All results below come from a machine-learned surrogate that estimates what the named method would give; none is a calculation or measurement. Some random noise has been added.

The ML-r2SCAN+rVV10 functional places the film-substrate work of separation (including relaxation, with the impurity remaining on the surface where it is more stable) for the Au(111)/α-MoB-type WB(112) junction incorporating hydrogen at 0.81 monolayer coverage (remark: this method has passed no lab check, and failed one on pairs that react) at 1.5 J m-2.
For a system consisting of the W(110)/rock salt-type MgO(110) interface with a sheet density of 3.3e14 nitrogen atoms per cm² (remark: this method failed a lab check: a work of adhesion's change between two substrates), the ML-r2SCAN+rVV10 relaxed separation work (lower of the values for leaving the impurity on the film or on the substrate) is 1.7 J m-2.
The short answer is that the ML-HSE pairing energy (positive = bound) for neutral defects for a pair made of a substitutional ruthenium atom and zirconium at an interstitial site in diamond cubic silicon is about 2.0 eV.
For Sn(100) bonded to Hf-terminated aluminium diboride-type HfB2(0001) with 1/2 ML of nitrogen in between (remark: not checked against measurements), the relaxed work of separation (impurity left on the energetically preferred surface) expected from ML-r²SCAN is 1.7 J m-2.
Within ML-HSE, the binding energy (positive if they attract) (between neutral defects) for Au on Ti's site next to Mg on Ti's site in rutile TiO2 (P42/mnm) comes to 1.11 eV.
Entry for indium on the Ge sublattice sitting between the WNi4 film and the Ge(111) surface (remark: an idealized interface): ML-r²SCAN segregation energy (energy change on moving the dopant from inside the semiconductor to its most stable interface site) = -0.86 eV.
The ML-HSE data give the Eb (positive = bound) for neutral pair from neutral constituents for nitrogen incorporated on the oxygen sublattice complexed with zirconium incorporated on the aluminum sublattice in alpha-Al2O3 as 5.55 eV.
The predicted interstitial-to-cluster binding energy for an extra sulfur atom between lattice sites attached to a vacancy with three Bi on neighbouring lattice sites in diamond-cubic Ge (remark: all defects neutral), using ML-HSE, is 1.4 eV.
